Neural-network predictions for possibly hypothetical materials:

ML-r²SCAN run on Gd/AlGaN2(10-10) interface finished: interface energy = -2.09 J/m^2